Machine-learning estimates, not calculations

- cubic AuZn(110)/cubic TiN(100): estimated r2SCAN+rVV10 work of separation 1.4 J/m^2
- P63/mmc MnBi(10-10) on Pm-3m SrZrO3(110): estimated r2SCAN+rVV10 (remark: this method failed a lab check: work of separation) work of separation 1.4 J/m^2
- P-3m1 MgCl2(0001) on Ibam Ba2ZnAs2(110): estimated r2SCAN+rVV10 work of separation 0.2 J/m^2
- trigonal Sc2C(01-11)/cubic Ge(100): estimated r2SCAN+rVV10 (remark: this method failed a lab check: work of separation) work of separation 2 J/m^2
- P-6m2 WC(11-20) on Pm-3m YAg(100): estimated r2SCAN+rVV10 work of separation 3.8 J/m^2
- cubic CdS(100)/tetragonal Cu2ZnSiTe4(001): estimated r2SCAN+rVV10 work of separation 1.2 J/m^2
- cubic K(100)/tetragonal K2MgH4(001): estimated r2SCAN+rVV10 (remark: this method failed a lab check: work of separation) work of separation 0.2 J/m^2
- Pm-3m Cu3Au(110) on R-3m BaTiF6(10-10): estimated r2SCAN+rVV10 (remark: this method failed a lab check: work of separation) work of separation 0.4 J/m^2
- P63/mmc Ru(10-10) on P42/mnm TiO2(100): estimated r2SCAN+rVV10 (remark: this method failed a lab check: work of separation) work of separation 1.4 J/m^2
- Pm-3m PrCd(100) on P6/mmm AlB2(10-12): estimated r2SCAN+rVV10 work of separation 3.1 J/m^2
- diamond-structured C(111)/Be(0001) interface: estimated r2SCAN+rVV10 (remark: this method failed its lab check) work of separation 0.9 J/m^2
- hexagonal Cr2AlC(0001)/cubic V3Ge(100): estimated r2SCAN+rVV10 work of separation 5.2 J/m^2
- hexagonal AlN(11-20)/orthorhombic CdP2(010): estimated r2SCAN+rVV10 work of separation 0.7 J/m^2
- hexagonal Ta4AlC3(0001)/rhombohedral La4Ti3O12(0001): estimated r2SCAN+rVV10 (remark: this method failed a lab check: work of separation) work of separation 1.7 J/m^2
- P-3m1 PtSe2(0001) on Pm-3m Ba3SnO(111): estimated r2SCAN+rVV10 work of separation 1.4 J/m^2
- C2/m TaSb2(20-1) on Cmcm CaAg(111): estimated r2SCAN+rVV10 work of separation 1.6 J/m^2
- rhombohedral Ni3C(11-23)/tetragonal Sn(110): estimated r2SCAN+rVV10 work of separation 2.7 J/m^2
- tetragonal TaP(001)/cubic ZnAl2S4(100): estimated r2SCAN+rVV10 (remark: this method failed a lab check: work of separation) work of separation 2.5 J/m^2
- cubic Al(100)/orthorhombic TaB(111): estimated r2SCAN+rVV10 work of separation 3.6 J/m^2
- LaScO3(010)/Ir(001) interface: estimated r2SCAN+rVV10 (remark: this method failed a lab check: a work of adhesion's change between two substrates) work of separation 1.6 J/m^2
- Pnma Nb2C(100) on P6222 TaGe2(10-11): estimated r2SCAN+rVV10 work of separation 4 J/m^2
- hexagonal AlTi4N3(0001)/monoclinic MnPS3(001): estimated r2SCAN+rVV10 (remark: this method failed a lab check: work of separation) work of separation 3.3 J/m^2
- hexagonal Pt2Si3(10-10)/cubic Co3O4(100): estimated r2SCAN+rVV10 (remark: this method failed a lab check: work of separation) work of separation 3.3 J/m^2
- hexagonal YGa2(10-11)/cubic DyH2(111): estimated r2SCAN+rVV10 work of separation 1.5 J/m^2